# Surrogate-model predictions (not calculations)

We ran ML-r²SCAN on SrLaLiRuO6 (space group P1) (remark: without LO-TO splitting) and found that its highest Γ-point phonon frequency is 740 cm⁻¹.
When monoclinic ZnHfV2O8 (space group No. 15) is calculated with ML-HSE06 (remark: without LO-TO splitting), the highest Γ-point phonon frequency is 949 cm⁻¹.
When cubic Nb6Tl3Mo5Pd6 (space group No. 225) is calculated with ML-r²SCAN (remark: without LO-TO splitting), the highest Γ-point phonon frequency is 253 cm⁻¹.
We ran ML-r²SCAN on monoclinic Ca2YAgSe4 (space group No. 10) (remark: without LO-TO splitting) and found that its highest Γ-point phonon frequency is 237 cm⁻¹.
When Sr2ZnSbP (space group P21/m) is calculated with ML-r2SCAN+rVV10 (remark: without LO-TO splitting), the highest Γ-point phonon frequency is 370 cm⁻¹.
We ran ML-r²SCAN on tetragonal TiAg3Zn4 (space group No. 123) (remark: without LO-TO splitting) and found that its highest Γ-point phonon frequency is 236 cm⁻¹.
When monoclinic Ca3Ni4Cu2 (space group No. 12) is calculated with ML-r²SCAN (remark: without LO-TO splitting), the highest Γ-point phonon frequency is 291 cm⁻¹.
When trigonal C12H30O24Sm2 (space group No. 164) is calculated with ML-r2SCANh (remark: without LO-TO splitting), the highest Γ-point phonon frequency is 3608 cm⁻¹.